LuNi2Cu2Al (Cmmm) by ML-r²SCAN -> bulk resistivity at room temperature 10.3 micro-ohm cm
LaTiCo4Si2Rh (No. 123) by ML-r²SCAN -> bulk resistivity at room temperature 28.3 micro-ohm cm
Tm3Ni4Sn3Pt2 (P-1) by ML-r²SCAN -> bulk resistivity at room temperature 37.6 micro-ohm cm
Ge3Ni5 (No. 65) by ML-GGA-PBEsol -> bulk resistivity at room temperature 21.1 micro-ohm cm
Al5ZrO6 (No. 189) by ML-r²SCAN -> bulk resistivity at room temperature 27.0 micro-ohm cm
Ga6Fe3Si12Ni4Ag (R-3m) by ML-r²SCAN -> bulk resistivity at room temperature 29.9 micro-ohm cm
MnNbB4 (No. 191) by ML-r²SCAN -> bulk resistivity at room temperature 17.6 micro-ohm cm
CaMn (No. 123) by ML-GGA-PBEsol -> bulk resistivity at room temperature 31.6 micro-ohm cm
GaNi4Si7 (No. 88) by ML-r²SCAN -> bulk resistivity at room temperature 12.9 micro-ohm cm
TiZn6SiPtRh10 (No. 36) by ML-GGA-PBEsol -> bulk resistivity at room temperature 19.5 micro-ohm cm
Zr2C (Fd-3m) by ML-PBEsol + SOC -> bulk resistivity at room temperature 28.7 micro-ohm cm
Ac3Cu (Pnma) by ML-r²SCAN -> bulk resistivity at room temperature 195 micro-ohm cm
GaAu4Cu3 (No. 65) by ML-r²SCAN -> bulk resistivity at room temperature 8.5 micro-ohm cm
Pt3AlSc28 (No. 187) by ML-r²SCAN -> bulk resistivity at room temperature 177 micro-ohm cm
Sn3WV12 (No. 166) by ML-r²SCAN -> bulk resistivity at room temperature 172 micro-ohm cm
Ba5Ge4 (No. 12) by ML-r²SCAN -> bulk resistivity at room temperature 195 micro-ohm cm